Surrogate-model predictions for known or invented materials (not calculations).

With ML-r2SCAN, we obtain for monoclinic Ge<sub>2</sub>O<sub>7</sub>Y<sub>2</sub> [No. 14] a mean linear thermal expansion at 300 K of 2 ppm/K.
With ML-r2SCAN, we obtain for orthorhombic Ge<sub>5</sub>HfNi<sub>5</sub>Sr [No. 47] a formation energy of -0.4 eV per atom.
With ML-r2SCAN, we obtain for KCuLaTe3 [Cmcm] a shear modulus of 8 GPa.
Calculations on Sc2TiCo3 [Cmmm] with ML-r2SCAN yield a phonon-limited resistivity at 300 K of 10 μΩ cm.
With ML-r2SCAN, we obtain for a trigonal Ge<sub>2</sub>Si(0001) slab [No. 164] an ionization energy of 4.9 eV.
Calculations on hexagonal AgLaO<sub>2</sub> [No. 194] with ML-r²SCAN0 yield a formation energy of -2.5 eV per atom.
Calculations on a neutral Al vacancy in PtAl2 [Fd-3m] (Al-rich) with ML-r2SCAN yield a formation energy of 2.2 eV.
Calculations on an orthorhombic AsSc<sub>5</sub>Te<sub>4</sub>(2 1 1) slab [No. 71] with ML-r²SCAN+rVV10 yield a work function of 3.3 eV.